Predictions of a model fitted to DFT for known or invented materials.

ML-DFT-r2SCAN run on hexagonal Cu3Cd2Ga (space group P6_3/mmc, no. 194) finished: permittivity at 633 nm (ε2) = 29.1
ML-r2SCAN+rVV10 run on monoclinic SrHfCl6 (space group C2/m, no. 12) finished: cohesive energy with spin-orbit coupling = 4.40 eV/atom
ML-r2SCAN+rVV10 run on triclinic La10H26O6P2Hf (space group P-1, no. 2) finished: elastic constant (C11) = 112 GPa
ML-DFT-r2SCAN run on AgCaBa2(SbO3)2F (space group Cc) finished: ionic permittivity = 11.8
ML-DFT-r2SCAN run on InAlTeO6 (space group P-31c), at 300 K finished: median free path (heat carriers) = 81 nm
ML-DFT-r2SCAN run on rhombohedral Au3Ni3Te8 (space group R-3m, no. 166) finished: lowest plasma frequency = 3.16 eV
ML-DFT-r2SCAN run on monoclinic Sr2In3Si2 (space group C2/m, no. 12) finished: elastic constant (C13) = 26 GPa
ML-r2SCAN+rVV10 run on rhombohedral CsNdTe2 (space group R-3m, no. 166), at 300 K finished: isochoric heat capacity = 0.99 MJ/(m³ K)
ML-r2SCAN shifted to the HSE06 gap run on monoclinic BaSi2H2Se3O2 (space group C2, no. 5) finished: onset of direct absorption at 1 per μm = 3.87 eV
ML-DFT-HSE06 run on monoclinic Sr2GaNbO6 (space group C2/m, no. 12) finished: predicted least direct gap with spin-orbit coupling = 5.05 eV
ML-DFT-r2SCAN run on LaRh2GaSi (space group Cm) finished: resistivity times mean free path along worst axis = 22.4 ×10⁻¹⁶ Ω m²
ML-r2SCAN shifted to the HSE06 gap run on monoclinic C4H6O6 (space group P2_1, no. 4) finished: onset of direct absorption at 1 per μm = 6.43 eV